Machine-learned estimates follow: all values approximate what the named method would give, and none is a calculation or measurement. Some random noise has been added.

The surrogate hybrid DFT (HSE06) complex binding energy for neutral defects (> 0 is attractive) for the Al-P pair (Al_Ga–P_In) in InGaZnO₄ (IGZO) (P2/m, #10, atomically ordered alloy) is 1.1 eV.
The value we adopt for the surrogate hybrid DFT (HSE06) binding energy of the complex for neutral defects (isolated defects minus complex) of a silicon dopant on an arsenic site neighboring a cobalt dopant on a gallium site in CuAu-type InGaAs2 (alloy in an ordered configuration) is 0.3 eV.
The surrogate hybrid DFT (HSE06) functional places the binding energy Eb (positive = bound) for neutral pair from neutral constituents for the Mo-Li pair (Mo(i)–Li(i)) in wurtzite gallium(III) nitride (P63mc, #186) at 0.79 eV.
Q: What is the surrogate hybrid DFT (HSE06) binding energy for neutral defects (isolated defects minus complex) for the Mn–Cd complex (Mnᵢ–Cd_La) in rhombohedral LaAlO₃? A: about 5.27 eV.
In this work, the E$_{b}$ (energy cost of separating the pair) for neutral defects for the ($\mathrm{V_{O}}$ + $\mathrm{Ta_{Al}}$) complex in rhombohedral perovskite LaAlO$_{3}$ at the surrogate hybrid DFT (HSE06) level is 0.3 eV.
We report the surrogate hybrid DFT (HSE06) binding energy (positive if they attract) (between neutral defects) for a Mg-for-Cu substitution neighboring an O-site vacancy in Cu2O (Pn-3m) as 0.4 eV.
Evaluating the pair binding energy (energy released on pairing) for neutral defects for the (Mg_B + Al_i) complex in cubic boron nitride (F-43m) with surrogate hybrid DFT (HSE06) gives about 6.0 eV.
Within surrogate hybrid DFT (HSE06), the binding energy for neutral defects (energy cost of separating the pair) for the Au-Pt pair (Au<sub>i</sub>–Pt<sub>Mg</sub>) in MgO (magnesia) comes to 5.60 eV.
With exchange and correlation described by surrogate hybrid DFT (HSE06), the binding energy of the complex (energy cost of separating the pair) for neutral pair from neutral constituents for Si_Al-N_As in zinc-blende aluminum arsenide is 0.4 eV.
For a pair made of Sb on the Zr site and Sr on the Zr site in monoclinic zirconia, the surrogate hybrid DFT (HSE06) binding energy Eb (isolated defects minus complex) for neutral defects is about 4.5 eV.
Here the binding energy (positive if they attract) (between neutral defects) for the vacancy–rhenium complex (VO–ReZn) in B4 zinc monoxide is given by surrogate hybrid DFT (HSE06) as 0.71 eV.
The defect-pair binding energy (all species neutral, positive for attraction) that surrogate hybrid DFT (HSE06) assigns to the molybdenum-on-W substitution immediately neighbouring the Se_S substitutional defect in monolayer WS<sub>2</sub> is 0.8 eV.
Here the complex binding energy (energy released on pairing) for neutral pair from neutral constituents for S(As)–Vac(In) in CuAu-type In₀.₅Ga₀.₅As (ordered arrangement of the alloy atoms) is given by surrogate hybrid DFT (HSE06) as 1.2 eV.
For reference, the surrogate hybrid DFT (HSE06) binding energy (neutral defects, positive = bound) for the cobalt-hydrogen pair (Co_{Si}–H_{C}) in 4H-carborundum is 1.93 eV.
[surrogate hybrid DFT (HSE06)] The E_b (neutral pair from neutral constituents, positive means attraction) for Au on La's site next to H on O's site in hexagonal La2O3 (P-3m1) is 2.0 eV.
Result for a vacancy of O next to Hf on Ti's site in rutile TiO2 (P42/mnm), surrogate hybrid DFT (HSE06) level, association energy for neutral defects (positive means attraction): -0.19 eV.
